Estimated by a model fitted to DFT

Crystal; Theory; Remark; Work of separation [J/m²]
Cmcm TaB(111) on Fm-3m NbC(100); ML-predicted r2SCAN+rVV10; -; 3.14
antifluorite Rh₂P(110) on top of tetragonal Ti₅Se₄(100); ML-predicted r2SCAN+rVV10; -; 1.42
cubic ZrMo₂(100) on top of tetragonal CaHCl(001); ML-predicted r2SCAN+rVV10; this method failed a lab check: work of separation; 0.74
Pnma SnSe(100) on R3m Sb2TeSe2(0001); ML-predicted r2SCAN+rVV10; -; 0.32
tetragonal CuGaSe₂(101) on top of 2H-AgAlO₂(101̄0); ML-predicted r2SCAN+rVV10; -; 0.71
orthorhombic SrZrO₃(010) on top of cubic RbF(100); ML-predicted r2SCAN+rVV10; -; 1.54
Fm-3m LaS(100) on Pm-3m NbRh3(100); ML-predicted r2SCAN+rVV10; -; 2.7
MAX-phase Zr₂InN(0001) on top of tetragonal CuAl₂(110); ML-predicted r2SCAN+rVV10; -; 3.45
hexagonal Cd(101̄0) on top of orthorhombic CaZrO₃(010); ML-predicted r2SCAN+rVV10; this method failed a lab check: work of separation; 0.83
Pm-3m PrCd(110) on P42/n Zr3Si(100); ML-predicted r2SCAN+rVV10; -; 2.49
V-terminated SrVO₃(001) covered by Sc(0001); ML-predicted r2SCAN+rVV10; this method has passed no lab check, and failed one on pairs that react; 3.62
hcp Os(0001) on top of orthorhombic NbB(001); ML-predicted r2SCAN+rVV10; -; 5.14
IrO₂(101) covered by Ca(111); ML-predicted r2SCAN+rVV10; this method has passed no lab check, and failed one on pairs that react; 3.94
Pm-3m LaPd3(110) on F-43m BN(110); ML-predicted r2SCAN+rVV10; this method failed a lab check: work of separation; 1.69
orthorhombic Mo₂C(101) on top of α-SrBr₂(100); ML-predicted r2SCAN+rVV10; this method failed a lab check: work of separation; 1.09
Fm-3m Co2MnAl(110) on I4/mcm Hf2Si(101); ML-predicted r2SCAN+rVV10; -; 3.73
trigonal Ni₂In₃(011̄1) on top of α-Al(110); ML-predicted r2SCAN+rVV10; -; 2.01
tetragonal TiAl₃(112) on top of monoclinic TaSb₂(001); ML-predicted r2SCAN+rVV10; -; 3.1
Pnma PtSi(100) on P42/mnm SnO2(101); ML-predicted r2SCAN+rVV10; this method failed a lab check: work of separation; 1.96
Ta-terminated tungsten carbide-type TaN(0001) covered by Pb(111); ML-predicted r2SCAN+rVV10; this method has passed no lab check, and failed one on pairs that react; 2.97
Fm-3m Pt(100) on Pbcn FeAl3Si2(100); ML-predicted r2SCAN+rVV10; -; 5.04
Pnma IrGe(101) on P42/mnm MgH2(110); ML-predicted r2SCAN+rVV10; this method failed a lab check: work of separation; 1.4
F-43m TiNiSn(110) on P42/mnm GeO2(110); ML-predicted r2SCAN+rVV10; -; 1.67
C15 YRh₂(110) on top of hexagonal AlN(112̄0); ML-predicted r2SCAN+rVV10; this method failed a lab check: work of separation; 2.33
antiperovskite Sr₃BiN(110) on top of cubic Bi₂Sn₂O₇(110); ML-predicted r2SCAN+rVV10; -; 1.26
Fm-3m Al(111) on Pmmn RuB2(100); ML-predicted r2SCAN+rVV10; -; 2.96
cubic Sc₃InN(110) on top of pyrite-type PdSb₂(110); ML-predicted r2SCAN+rVV10; -; 2.88
orthorhombic Ag₃Sn(100) on top of CaFe2O4-type SrY₂O₄(100); ML-predicted r2SCAN+rVV10; this method failed a lab check: work of separation; 0.73
Fm-3m Ir2P(111) on I41/amd ZrSiO4(100); ML-predicted r2SCAN+rVV10; this method failed a lab check: work of separation; 0.92
rhombohedral InSe(0001) on top of wurtzite-stannite Cu₂ZnSiS₄(010); ML-predicted r2SCAN+rVV10; -; 0.26
P42/mnm TaO2(101) on P-3m1 TiTe2(0001); ML-predicted r2SCAN+rVV10; -; 0.67
cubic ScPt(110) on top of tetragonal FePd(001); ML-predicted r2SCAN+rVV10; -; 3.51